Neural-network predictions (not simulated directly).

| Formula | Symmetry | Theory | Estimated VBM–CBM gap [eV] |
|---|---|---|---|
| HfSi3Mo3O12 | C2/c, No. 15 | ML-r²SCAN+U | 3.3 |